Machine-learning estimates, not calculations

According to estimated r2SCAN, the +3 state of interstitial P in HfZrO4 (space group Pc) (ordered ferroelectric) has a migration barrier of 1.5 eV.
At the surrogate r2SCAN level, Si-site Cu with an adjacent Si vacancy, q = 0 in 3C-SiC shows a long-range migration barrier of 3.98 eV.
At the surrogate r2SCAN level, S on F moving with a neighbouring V_F in the -2 charge state in orthorhombic YF3 shows a migration barrier of 2.08 eV.
At the surrogate r2SCAN level, As_O bound to a nearest-neighbour O vacancy in the +1 charge state in TiO2 (rutile) shows an energy barrier for diffusion (excluding formation) of 1.8 eV.
According to estimated HSE06, the interstitial Cd atom, q = 0 in ZrSiO4 (zircon-type) has a rate-limiting migration barrier of 0.27 eV.
At the ML-predicted HSE06 level, Cu on interstitial sites, q = 0 in zinc-blende GaAs shows a hopping barrier for long-range diffusion of 0.31 eV.
At the ML-predicted r2SCAN level, the +6 state of the interstitial W atom in garnet Y3Al5O12 shows a kinetic barrier to long-range diffusion of 2 eV.
According to surrogate HSE06, migration of interstitial Co in Al2O3 (space group R-3c) (corundum, charge +2) has a migration barrier of 3.05 eV.
At the estimated r2SCAN level, migration of interstitial carbon in SiGe (space group F-43m) (ordered zinc-blende, charge -2) shows an energy barrier for diffusion (excluding formation) of 0.96 eV.
At the ML-HSE06 level, diffusing Sb interstitials with charge +3 in bulk 2H-WSe2 shows a hopping barrier for long-range diffusion of 1.55 eV.
According to ML-predicted HSE06, the +5 state of the As interstitial in SrTiO3 (space group I4/mcm) (tetragonal) has a migration barrier of 2.44 eV.
According to ML-predicted r2SCAN, Cd_int(+2) in rutile SnO2 has a long-range migration barrier of 0.19 eV.